Surrogate-model predictions

1. hexagonal Zr₅Al₃C(10-10)/tetragonal InGaP₂(112) [zincblende (110)] interface: ML-estimated r2SCAN+rVV10 (remark: this method failed a lab check: work of separation) work of separation 2.26 J/m²